Learned estimates of DFT results (not calculations):

Fe2C (space group R3m), (11-20) surface / ML-BEEF-vdW, on RPBE's structures / E_ads of OH (BEEF-vdW) -0.85 eV
BiIn3Te2 (space group R-3m, #166) / ML-DFT (r2SCAN) / unscreened plasma frequency ωp from the r²SCAN functional 4.95 eV
TaTi2Fe (space group P1, #1), (10-1) facet / ML-DFT (r2SCAN) / surface energy σ 2.23 J m-2
Ca2AgAl7 (space group P-4m2, #115) / ML-DFT (r2SCAN) / heat of formation -0.25 eV atom⁻¹
Cs4Sr4BiV3O16 (space group P1, #1) / ML-r2SCAN+U / predicted bandgap 2.57 eV
Ti(Mg) alloy at 600 K / ML-DFT (r2SCAN) / Gibbs free energy of grain boundary segregation -0.17 eV
CaCeAlSiO6 (space group R3, #146) / ML-hybrid DFT (HSE06) / clamped-ion dielectric permittivity ε(∞) 3.74
Ca3HfZr2N6 (space group C2/m, #12), C-for-N substitution (C_N) / ML-DD-RSH-CAM (remark: further charges may be stable) / acceptor ionization energy (0/−1) 0.69 eV
K2Li4Ce3Se3O18 (space group Pna21, #33) / ML-DFT (r2SCAN) / optical dielectric constant calculated with r2SCAN 3.80
PtGeSe(100)/Sr2TiO4(001) junction / ML-r2SCAN+rVV10 (remark: this method failed a lab check) / interfacial work of separation 0.90 J m-2
Cu2ZnSnO4 (space group Pbcm, #57), (110) facet / ML-DFT (r2SCAN) / ionization energy 5.07 eV
Rb2AgAsS4 (space group P-1, #2), antisite Rb on the Ag sublattice (Rb_Ag), growth conditions most conducive to defect formation / ML-r2SCAN with HSE06 band edges (remark: further charges may be stable) / formation energy with the Fermi level at midgap 0.99 eV
NiHfCu4 (space group P4/mmm, #123) / ML-DFT (r2SCAN) / predicted bandgap 0.00 eV
SrSb2O6(10-11) with a CuSe2(010) overlayer / ML-r2SCAN+rVV10 with HSE06 band edges (remark: this method failed a lab check) / n-type SBH 1.54 eV
Pt(001) coating on YTaO4(010) / ML-r2SCAN+rVV10 with HSE06 band edges / n-type SBH 1.87 eV
CoFe3Te4 (space group P-42m, #111) / ML-DFT (r2SCAN) / heat of formation -0.07 eV atom⁻¹
RbYAl4CTeSe5 (space group Cm, #8), (10-1) facet / ML-r2SCAN+rVV10 / surface energy σ 0.71 J m-2
84.4HfO2·6.9Y2O3·6.4Al2O3·2.3Ta2O5 glass / ML-r2SCAN+rVV10 (remark: a learned potential made the glass) / modulus of elasticity 145 GPa
Cu3MoNi8 (space group R3m, #160), (10-11) facet / ML-RPBE / O adsorption energy (RPBE) -0.26 eV
Pa4Re3Al5 (space group Amm2, #38), (010) facet / ML-DFT (r2SCAN) / surface energy σ 1.76 J m-2
BiOI(001)/ZnSiO3(100) / ML-r2SCAN+rVV10 with HSE06 band edges / valence band offset Ev(film) − Ev(substrate) -0.01 eV
Cu2HgSiTe4 (space group Pmn21, #31) / ML-HSE06+D3 (remark: without LO-TO splitting) / highest-frequency Γ mode without LO–TO splitting 372 cm^-1
Cs2Mg2Ti2O7 (space group P-31m, #162), (10-11) facet / ML-r2SCAN+U / surface energy σ 0.52 J m-2
non-crystalline Ni43Ti37W12Si8 / ML-DFT (r2SCAN) (remark: a learned potential made the glass) / material density 8.23 g cm⁻³